Estimates, from a fitted model

ML-estimated electrical resistivity ρ [μΩ cm]:
Na<sub>24</sub>Ge<sub>136</sub>: 88
RbRh2Te2: 149
Re<sub>0.55</sub>W<sub>0.45</sub>O<sub>3</sub>: 36.1
Ni<sub>4</sub>Nb<sub>5</sub>As<sub>4</sub>: 147
Gd<sub>0.05</sub>Sc<sub>1.95</sub>Si<sub>4</sub>Mn<sub>3</sub>: 156
V<sub>0.53</sub>W<sub>0.47</sub>: 11.1
Ta<sub>0.21</sub>W<sub>0.79</sub> (Im-3m, cubic): 6.3
GeMoPt: 324